# Surrogate-model predictions for real and hypothetical materials

- PtGe₂O₆ (space group P4₂/mnm, #136), neutral point defect V(O), O-rich chemical potentials: ML-PBE0 E_form 3.1 eV
- Na₉V₄Ag₃Se₁₂S₄(101) surface (space group P2₁/c, #14): ML-r²SCAN+rVV10 IP 4.8 eV
- Sr₃As₄(110) covered by zinc tin phosphide (100): ML-r²SCAN+rVV10 (remark: this method failed a lab check) work per unit area to separate the interface into two free surfaces 0.9 J m-2
- Ba₂WS₅ (space group I4mm, #107): ML-DFT-HSE06 ε∞ 6.0
- amorphous Si94Mg6 oxynitride with 51% N: ML-r²SCAN+rVV10 (remark: a learned potential made the glass) mass per unit volume 2.8 g cm⁻³
- MgCeGeO₅ (space group C2/c, #15): ML-DFT-r2SCAN E_f -2.8 eV atom⁻¹
- SmLaO3 (space group Pnma): ML-PBE0 ε∞ 4.1
- film of dihafnium sulfide (0001) on aluminum arsenide (110): ML-r²SCAN+rVV10 with HSE06 band edges (remark: this method failed a lab check) ΦBn 0.6 eV
- a-ZrO₂–ScTa interface: ML-DFT-r2SCAN (remark: a learned potential made the glass; this method failed a lab check) effective work function (EWF) 3.6 eV
- BiAg₂ (space group Pnma, #62): ML-DFT-r2SCAN E_f 0.1 eV atom⁻¹
- Cr₃SnS₈(10-14) surface (space group R-3m, #166): ML-DFT-r2SCAN E_ads of NH₃ (r2SCAN) -1.0 eV
- Gd₃IrO₆ (space group R-3, #148), point defect Oᵢ: ML-DFT-HSE06 (remark: further charges may be stable) (0/1-) level relative to the valence band maximum 0.8 eV
- Sc₄HfAu₅ (space group P4/mmm, #123): ML-DFT-r2SCAN predicted energy gap 0.0 eV
- Na₂PtSe₂ (space group Cmc2₁, #36), point defect N(Se): ML-r²SCAN with HSE06 band edges (remark: further charges may be stable) (1+/0) level relative to the valence band maximum 0.2 eV
- Fe-Co-Zr glass (22 at.% Co and 16 at.% Zr, balance Fe): ML-DFT-r2SCAN (remark: a learned potential made the glass) mass per unit volume 7.7 g cm⁻³
- Pd₃Pb/aluminum nitride (0001) contact: ML-r²SCAN with HSE06 band edges (remark: this method failed a lab check) ΦBn 2.6 eV
- a-SiO₂–CrV interface: ML-DFT-r2SCAN (remark: a learned potential made the glass; this method failed a lab check) effective work function (EWF) 4.0 eV
- fcc Cu, dilute Rh solute: ML-DFT-r2SCAN dissolution energy from the elemental solute 0.0 eV
- C₁₇H₁₃NO₄Ti (space group P2₁, #4): ML-DFT-HSE06 predicted energy gap 3.5 eV
- solid solution of palladium in titanium at a temperature of 850 K: ML-DFT-r2SCAN free energy of grain boundary segregation -0.3 eV
- Ba2BiZrO6 (space group P-1): ML-DFT-r2SCAN predicted energy gap 0.0 eV
- amorphous HfLaAlON (16.2 at.% Hf, 11.7 at.% La, 9.8 at.% Al, 58 at.% O and 4.4 at.% N): ML-r²SCAN with HSE06's shift (remark: a learned potential made the glass; this method failed a lab check) predicted Tauc band gap 4.6 eV
- amorphous Se-Ag-Y (21 at.% Ag and 8 at.% Y, balance Se): ML-r²SCAN with HSE06's shift (remark: a learned potential made the glass; this method failed a lab check) predicted Tauc band gap 0.9 eV
- HMn₂Rh₃ (space group P6/mmm, #191): ML-DFT-r2SCAN plasma energy ħω_p 3.8 eV
- Rb₃TlF₄ (space group Pm-3m, #221): ML-DFT-r2SCAN (remark: without LO-TO splitting) highest-frequency Γ mode without LO–TO splitting 215 cm^-1
- Mg₂TeSe (space group Cm, #8), point defect Ni(Mg): ML-DFT-HSE06 (remark: further charges may be stable) (1+/0) level relative to the valence band maximum 0.1 eV
- Im-3m Fe(100) on Pm-3m BaNbO3(100): ML-r²SCAN+rVV10 (remark: this method failed a lab check) work per unit area to separate the interface into two free surfaces 3.3 J m-2
- amorphous Si29B25Ba24Al22 oxide: ML-r²SCAN with HSE06's shift (remark: a learned potential made the glass; this method failed a lab check) predicted Tauc band gap 6.4 eV
- amorphous tungsten zirconium oxide (W₀.₉₃Zr₀.₀₇O₂.₉₃): ML-r²SCAN with HSE06's shift (remark: a learned potential made the glass; this method failed a lab check) predicted Tauc band gap 4.0 eV
- nickel monoaluminide (110)/cadmium fluoride (111) stack: ML-r²SCAN+rVV10 with HSE06 band edges ΦBn 0.2 eV
- tin dioxide (110) covered by zirconium disilicide (010), lattice match 2: ML-r²SCAN+rVV10 (remark: this method failed a lab check) work per unit area to separate the interface into two free surfaces 2.4 J m-2
- Ho₁₅Nb₆Ge₂S₈ (space group P-31m, #162): ML-r²SCAN+rVV10 plasma energy ħω_p 2.0 eV